{"formula": "BaCoGa4(100)", "sg": "Pmma", "xc": "ML-r2SCAN", "surface energy [J/m2]": 0.98}